Estimates for ideal, clean interfaces

Task: estimate the ML-estimated r2SCAN+rVV10 result for a cubic La(111)/BeO(11-20) stack (remark: this method failed a lab check: work of separation).
Answer: work of separation per unit area 0.99 J/m²

Q: What does ML-estimated r2SCAN+rVV10 give for Ccce AuSn4(010) on Immm RbO(011) (remark: this method failed a lab check: work of separation)?
A: The work of separation per unit area is 0.38 J/m².

Task: estimate the ML-estimated r2SCAN+rVV10 result for a Fe2B(101)/TiPtGe(110) stack (remark: this method failed a lab check: work of separation).
Answer: work of separation per unit area 3.8 J/m²

Task: estimate the ML-estimated r2SCAN+rVV10 result for a hexagonal Co(10-10)/Zr3Al3C5(0001) stack.
Answer: work of separation per unit area 3.29 J/m²

Task: estimate the ML-estimated r2SCAN+rVV10 result for I41/amd HfSiO4(101) on I-42d CuPN2(101).
Answer: work of separation per unit area 1.41 J/m²

Task: estimate the ML-estimated r2SCAN+rVV10 result for a HfB2(10-11)/TmTl(110) stack.
Answer: work of separation per unit area 2.66 J/m²

Q: What does ML-estimated r2SCAN+rVV10 give for a W2B(211)/SrPd5(11-21) stack?
A: The work of separation per unit area is 3.86 J/m².

Task: estimate the ML-estimated r2SCAN+rVV10 result for a CuAl(11-2)/β-W(110) stack.
Answer: work of separation per unit area 4.45 J/m²

Q: What does ML-estimated r2SCAN+rVV10 give for a CuAu(101)/ZrS2(0001) stack (remark: this method failed a lab check: work of separation)?
A: The work of separation per unit area is 0.82 J/m².

Task: estimate the ML-estimated r2SCAN+rVV10 result for a HgF2(111)/Lu2Sn2O7(110) stack.
Answer: work of separation per unit area 1.08 J/m²

Task: estimate the ML-estimated r2SCAN+rVV10 result for a ZrRh3(110)/Pt3Si(10-1) stack.
Answer: work of separation per unit area 4.7 J/m²

Task: estimate the ML-estimated r2SCAN+rVV10 result for a Tc(0001)/SbI3(01-12) stack (remark: this method failed a lab check: work of separation).
Answer: work of separation per unit area 2.03 J/m²

Task: estimate the ML-estimated r2SCAN+rVV10 result for a BaAg5(10-10)/Co2B(110) stack.
Answer: work of separation per unit area 2.7 J/m²

Q: What does ML-estimated r2SCAN+rVV10 give for an YMg(100)/Mn3Ga(001) stack?
A: The work of separation per unit area is 2.74 J/m².

Q: What does ML-estimated r2SCAN+rVV10 give for Pnnm Zr2Se(100) on Pm-3m HfRu(100)?
A: The work of separation per unit area is 3.28 J/m².

Task: estimate the ML-estimated r2SCAN+rVV10 result for a fcc Co(100)/BaZrN2(001) stack (remark: this method failed a lab check: work of separation).
Answer: work of separation per unit area 0.85 J/m²

Task: estimate the ML-estimated r2SCAN+rVV10 result for a FeB(210)/Cu(100) stack.
Answer: work of separation per unit area 2.98 J/m²

Q: What does ML-estimated r2SCAN+rVV10 give for a PaAs2(001)/ScGe(111) stack?
A: The work of separation per unit area is 1.21 J/m².

Q: What does ML-estimated r2SCAN+rVV10 give for a Ta2N(0001)/HfTe2(0001) stack?
A: The work of separation per unit area is 1.57 J/m².

Task: estimate the ML-estimated r2SCAN+rVV10 result for Cd(0001)/diamond-type C(111) (remark: this method failed its lab check).
Answer: interface separation energy 0.58 J/m²

Q: What does ML-estimated r2SCAN+rVV10 give for TiN(001) on BaO(001) (rock salt structure) (remark: this method failed a lab check: a work of adhesion's change between two substrates)?
A: The interface separation energy is 0.79 J/m².

Q: What does ML-estimated r2SCAN+rVV10 give for an YTaO4(010)/Cu2HgSiSe4(010) stack?
A: The work of separation per unit area is 0.27 J/m².

Task: estimate the ML-estimated r2SCAN+rVV10 result for Cmcm VB(010) on F-43m GaSb(110) (remark: this method failed a lab check: work of separation).
Answer: work of separation per unit area 2.91 J/m²

Q: What does ML-estimated r2SCAN+rVV10 give for a tetragonal MoO2(100)/Hf2S(10-12) stack?
A: The work of separation per unit area is 3.11 J/m².

Task: estimate the ML-estimated r2SCAN+rVV10 result for P63/mmc Hf(0001) on I-42d CuInSe2(101) (remark: this method failed a lab check: work of separation).
Answer: work of separation per unit area 2.92 J/m²

Task: estimate the ML-estimated r2SCAN+rVV10 result for a Ti5Al2C3(0001)/YRh2(110) stack.
Answer: work of separation per unit area 4.39 J/m²

Q: What does ML-estimated r2SCAN+rVV10 give for Cmcm HfTe5(010) on Im-3m Fe(111)?
A: The work of separation per unit area is 1.57 J/m².

Task: estimate the ML-estimated r2SCAN+rVV10 result for a SmSI(0001)/MgCN2(01-12) stack.
Answer: work of separation per unit area 0.23 J/m²

Task: estimate the ML-estimated r2SCAN+rVV10 result for I4/mmm In(001) on P63mc ZnO(0001)B (remark: this method failed a lab check: work of separation).
Answer: work of separation per unit area 1.54 J/m²

Q: What does ML-estimated r2SCAN+rVV10 give for an Au(111)/YbIn(100) stack?
A: The work of separation per unit area is 2.74 J/m².

Q: What does ML-estimated r2SCAN+rVV10 give for a ZrGe(001)/hexagonal CdSe(11-20) stack (remark: this method failed a lab check: work of separation)?
A: The work of separation per unit area is 0.85 J/m².

Q: What does ML-estimated r2SCAN+rVV10 give for an Au(100)/NdSe(100) stack?
A: The work of separation per unit area is 1.99 J/m².